Surrogate-model predictions (not simulated directly):

We ran ML-DFT (r2SCAN) on Cs₃SiSe₃ (space group C2/m) and found that its ε∞ (r2SCAN) is 3.9.